Values estimated by a neural network for possibly hypothetical materials.

With ML-r²SCAN with hybrid band edges, we obtain for a-Zr<sub>0.7</sub>Ti<sub>0.3</sub>O<sub>1.45</sub>N<sub>0.36</sub> deposited on GaN (remark: a learned potential made the glass; this method failed a lab check) a conduction-band offset ΔE<sub>c</sub> (barrier for electrons) of 0.6 eV.
Calculations on a H interstitial defect (H<sub>i</sub>) in Na<sub>2</sub>Sc<sub>9</sub>B<sub>3</sub>PdSe<sub>20</sub> (P2<sub>1</sub>) with an ML model of the study of a defect (r²SCAN+rVV10, against HSE06's band edges) (remark: further charges may be stable) yield a formation energy of the defect with the Fermi level at mid-gap, under growth conditions that favour it of 1.1 eV.
With ML-r²SCAN+rVV10, we obtain for Tl<sub>2</sub>Nb<sub>3</sub>Se<sub>6</sub> (R32) a bulk elastic modulus of 51 GPa.
With ML-DD-RSH-CAM, we obtain for a Se dopant on a Br site (SeBr) in CaBr<sub>2</sub>·6H<sub>2</sub>O (P321) (remark: further charges may be stable) a transition level ε(0/+1) measured from the VBM of 2.8 eV.
Calculations on N on Se's site in CdZn3Se4 (P-4m2) (in the growth that favours it most) with ML-r²SCAN+rVV10 with HSE06 band edges (remark: further charges may be stable) yield a defect formation energy E^f for a mid-gap Fermi level of 2.1 eV.
Calculations on RuSc (P213) with ML-r²SCAN (remark: without LO-TO splitting) yield a highest phonon wavenumber at q = 0 (without LO–TO splitting) of 270 1/cm.
Calculations on a-W–Ga–S (28 at.% W, 20 at.% Ga and 52 at.% S) with ML-r²SCAN+rVV10 (remark: a learned potential made the glass) yield a formation energy relative to the pure elements of -0.5 eV per atom.
Calculations on BeCrO(BO<sub>3</sub>) (Pnma) with ML-r²SCAN+U yield a bulk elastic modulus of 201 GPa.
With ML-r²SCAN+rVV10, we obtain for a cubic YH<sub>2</sub>(110)/monoclinic Pb<sub>2</sub>O<sub>3</sub>(10-1) stack (remark: this method failed a lab check) an interfacial work of separation of 3.8 J/m2.
Calculations on Cu3Se2 on InAlP2(001) with ML-r²SCAN yield an areal energy density of the interface of 0.2 J/m2.
Calculations on YTi<sub>2</sub>Pt<sub>2</sub>La<sub>3</sub> (P4<sub>2</sub>/mmc) with ML-r²SCAN yield a formation energy from the elements of -0.6 eV per atom.
Calculations on the monolayer PtTe<sub>2</sub>/VS<sub>2</sub> interface with ML-r²SCAN+rVV10 with HSE06 band edges (remark: this method failed a lab check) yield an electron injection barrier of 0.9 eV.